Compound & Symmetry & Theory & Density [g/cm³] \\
\hline
BaTb2Co6 & P-3m1 & ML-r2SCAN & 8.04 \\
NaAcBe2H8 & P-3 & ML-r2SCAN & 3.37 \\
Ni4RuIr3 & I4/mmm & ML-r2SCAN & 15.3 \\
CdAl2SnP4 & I-42m & ML-HSE06 & 3.71 \\
Cu2SiO4 & P4122 & ML-r2SCAN & 5.00 \\
LiFeCuMoAs3 & P3m1 & ML-r2SCAN & 6.35 \\
K2Sr2Y2GeO8 & Cm & ML-r2SCAN & 4.44 \\
KSc28As24Te8 & P-3m1 & ML-r2SCAN+rVV10 & 4.72 \\
Y2Mn6Ni15Sb4Mo & I4/m & ML-r2SCAN & 8.21 \\
Y2In2AlGe3 & Pmmm & ML-r2SCAN & 6.28 \\
KUSb3As2S12 & P3121 & ML-r2SCAN+rVV10 & 3.89 \\
CaSmAlSiO6 & R3 & ML-r2SCAN & 5.82 \\